ML-r2SCAN+rVV10 gives FrYTe2 (space group P63/mmc) a hole effective mass of 0.6 m_e. ML-r2SCAN+rVV10 gives CsGaCl3 (space group No. 2) a hole effective mass of 4 m_e. ML-r2SCAN+rVV10 predicts that PdGeS3 (space group No. 12) has a hole effective mass of 1.4 m_e. ML-r2SCAN+U+rVV10 gives NaLiUCl6 (space group P-31c) a hole effective mass of 21 m_e. ML-r2SCAN+U+rVV10 gives IH4NiPO4·H2O (space group No. 31) a hole effective mass of 4 m_e. ML-r2SCAN+rVV10 gives Zn2AlPSe2 (space group No. 36) a hole effective mass of 0.7 m_e. ML-r2SCAN meta-GGA gives CsSrPr3SiP2O13 (space group P21/c) a hole effective mass of 13 m_e. ML-r2SCAN meta-GGA predicts that KCu2(HAsO4)(AsO4) (space group C2/c) has a hole effective mass of 9 m_e.